# Values estimated by a neural network for known or invented materials (not simulated directly)

Crystal & Symmetry & Method & Adsorption energy of H by HSE06 [eV] \\
\hline
Zn$_2$RhSn (010) & No. 31 & an ML model of the study of adsorption in HSE06 (starting from r²SCAN's structures) & -0.26 \\